# Approximate values from a learned model for real and hypothetical materials (not calculations)

When Mn$_2$P$_4$S$_7$O$_7$ (space group P2/m) is calculated with ML-r²SCAN, the electronic permittivity by r2SCAN is 3.6.

When C$_9$H$_8$O (space group Cmce) is calculated with ML-HSE06, the electronic permittivity is 2.9.

We ran ML-r²SCAN on Eu2Mg9TiW3O23 (space group P21/c) and found that its electronic permittivity is 4.4.

We ran ML-r²SCAN on V$_3$TaBa$_8$N$_{12}$ (space group R3c) and found that its electronic permittivity is 5.9.

When AgLaCaSe$_3$ (space group Cmcm) is calculated with ML-HSE06, the electronic permittivity is 6.6.

We ran ML-r²SCAN on Na$_2$HfP$_2$O$_8$ (space group P$\bar{3}$) and found that its electronic permittivity is 2.6.

When CoRbAsO$_4$ (space group P2$_1$/c) is calculated with ML-HSE06, the electronic permittivity is 2.6.

When Gd$_6$Ba$_5$O$_{14}$ (space group Cmc2$_1$) is calculated with ML-r²SCAN, the electronic permittivity is 4.0.

We ran ML-r²SCAN on Ca6Sn3HgGe3P16 (space group P2/c) and found that its electronic permittivity by r2SCAN is 10.

We ran ML-r2SCAN+U+rVV10 and HSE06 on ZnV2Cl6 (space group C2/m) and found that its electronic permittivity is 3.3.

We ran ML-r2SCAN and r2SCAN+rVV10 on Hg$_2$ZnTl$_5$SbS$_8$ (space group P$\bar{1}$) and found that its electronic permittivity is 7.7.

When GaMg$_2$SbO$_6$ (space group R3) is calculated with ML-HSE06, the electronic permittivity is 3.5.

We ran ML-r2SCAN+rVV10 and HSE06 on Sr4OCl6 (space group P63mc) and found that its electronic permittivity is 2.9.

When LiNaTeO$_3$ (space group P3) is calculated with ML-r²SCAN, the electronic permittivity by r2SCAN is 3.0.

We ran ML-HSE06 on WAg$_2$O$_4$ (space group C2) and found that its electronic permittivity is 4.5.

When ScOBr (space group R$\bar{3}$m) is calculated with ML-r²SCAN, the electronic permittivity by r2SCAN is 4.0.